Q: What does ML-r2SCAN give for Y3Au on amorphous HfSiO4 with 7 O/nm² between them (remark: a learned potential made the glass)?
A: The work of separation W_sep without relaxation is 2.75 J/m^2.

Q: What does ML-r2SCAN give for the a-HfO2–Re3Ir interface, with 4.5 interfacial O atoms per nm² (remark: a learned potential made the glass)?
A: The work of separation W_sep without relaxation is 2.59 J/m^2.

Task: estimate the ML-r2SCAN result for the a-Al2O3–Ga3Ir interface, with 2 interfacial O atoms per nm² (remark: a learned potential made the glass).
Answer: work of separation W_sep without relaxation 1.67 J/m^2

Task: estimate the ML-r2SCAN result for the a-HfSiO4–largely disordered ScMo interface (remark: a learned potential made the glass).
Answer: work of separation W_sep without relaxation 3.53 J/m^2

Task: estimate the ML-r2SCAN result for the a-HfSiO4–crystalline Zr3NiN4 interface (remark: a learned potential made the glass).
Answer: work of separation W_sep without relaxation 1.50 J/m^2

Task: estimate the ML-r2SCAN result for the a-ZrO2–crystalline MoAlN2 interface (remark: a learned potential made the glass).
Answer: work of separation W_sep without relaxation 2.81 J/m^2

Task: estimate the ML-r2SCAN result for the a-HfSiO4–Ir3Mg interface (remark: a learned potential made the glass).
Answer: work of separation W_sep without relaxation 1.64 J/m^2

Q: What does ML-r2SCAN give for the a-SiO2–crystalline Mo3Ru interface (remark: a learned potential made the glass)?
A: The work of separation W_sep without relaxation is 1.65 J/m^2.

Q: What does ML-r2SCAN give for the a-HfO2–largely disordered LuCr interface, with 4.5 interfacial O atoms per nm² (remark: a learned potential made the glass)?
A: The work of separation W_sep without relaxation is 4.05 J/m^2.

Task: estimate the ML-r2SCAN result for the a-ZrO2–Sr3Tc interface (remark: a learned potential made the glass).
Answer: work of separation W_sep without relaxation 3.02 J/m^2

Q: What does ML-r2SCAN give for the a-ZrO2–largely disordered La3Ir interface, with 4.5 interfacial O atoms per nm² (remark: a learned potential made the glass)?
A: The work of separation W_sep without relaxation is 4.26 J/m^2.

Q: What does ML-r2SCAN give for the a-Al2O3–Hf3Lu interface (remark: a learned potential made the glass)?
A: The work of separation W_sep without relaxation is 3.86 J/m^2.

Q: What does ML-r2SCAN give for the a-HfSiO4–crystalline FeMoN2 interface, with 4.5 interfacial O atoms per nm² (remark: a learned potential made the glass)?
A: The work of separation W_sep without relaxation is 2.10 J/m^2.

Q: What does ML-r2SCAN give for the a-ZrO2–crystalline RuTi interface (remark: a learned potential made the glass)?
A: The work of separation W_sep without relaxation is 3.98 J/m^2.

Q: What does ML-r2SCAN give for the a-ZrO2–Fe3Ti interface (remark: a learned potential made the glass)?
A: The work of separation W_sep without relaxation is 3.33 J/m^2.

Task: estimate the ML-r2SCAN result for the a-ZrO2–crystalline MoAlC2 interface (remark: a learned potential made the glass).
Answer: work of separation W_sep without relaxation 2.75 J/m^2

Q: What does ML-r2SCAN give for the a-Al2O3–largely disordered Al3Zr interface (remark: a learned potential made the glass)?
A: The work of separation W_sep without relaxation is 1.83 J/m^2.

Task: estimate the ML-r2SCAN result for the a-ZrO2–RuTi interface (remark: a learned potential made the glass).
Answer: work of separation W_sep without relaxation 3.49 J/m^2

Task: estimate the ML-r2SCAN result for the a-HfO2–ReTc interface (remark: a learned potential made the glass).
Answer: work of separation W_sep without relaxation 2.66 J/m^2

Task: estimate the ML-r2SCAN result for the a-Al2O3–BeMn interface (remark: a learned potential made the glass).
Answer: work of separation W_sep without relaxation 2.35 J/m^2

Task: estimate the ML-r2SCAN result for Pb3Sr on amorphous HfO2 with 2 O/nm² between them (remark: a learned potential made the glass).
Answer: work of separation W_sep without relaxation 2.27 J/m^2

Q: What does ML-r2SCAN give for the a-Al2O3–Zr3Si interface, with 4.5 interfacial O atoms per nm² (remark: a learned potential made the glass)?
A: The work of separation W_sep without relaxation is 2.86 J/m^2.

Q: What does ML-r2SCAN give for the a-HfO2–Sr3Ti interface (remark: a learned potential made the glass)?
A: The work of separation W_sep without relaxation is 2.84 J/m^2.

Q: What does ML-r2SCAN give for the a-SiO2–TiNi interface (remark: a learned potential made the glass)?
A: The work of separation W_sep without relaxation is 2.23 J/m^2.

Task: estimate the ML-r2SCAN result for the a-ZrO2–largely disordered W3Ta interface (remark: a learned potential made the glass).
Answer: work of separation W_sep without relaxation 3.63 J/m^2

Task: estimate the ML-r2SCAN result for the a-HfSiO4–HfPd interface (remark: a learned potential made the glass).
Answer: work of separation W_sep without relaxation 2.22 J/m^2

Q: What does ML-r2SCAN give for the a-Al2O3–crystalline Nb3Ti interface, with 2 interfacial O atoms per nm² (remark: a learned potential made the glass)?
A: The work of separation W_sep without relaxation is 2.75 J/m^2.

Q: What does ML-r2SCAN give for the a-HfSiO4–crystalline Ru3Ti interface (remark: a learned potential made the glass)?
A: The work of separation W_sep without relaxation is 2.00 J/m^2.

Q: What does ML-r2SCAN give for the a-ZrO2–CuNb interface (remark: a learned potential made the glass)?
A: The work of separation W_sep without relaxation is 2.00 J/m^2.

Q: What does ML-r2SCAN give for the a-HfSiO4–largely disordered AlHf interface (remark: a learned potential made the glass)?
A: The work of separation W_sep without relaxation is 2.42 J/m^2.

Task: estimate the ML-r2SCAN result for crystalline TcW on amorphous HfSiO4 (remark: a learned potential made the glass).
Answer: work of separation W_sep without relaxation 1.75 J/m^2

Task: estimate the ML-r2SCAN result for the a-HfO2–crystalline Nb3Ca interface (remark: a learned potential made the glass).
Answer: work of separation W_sep without relaxation 3.27 J/m^2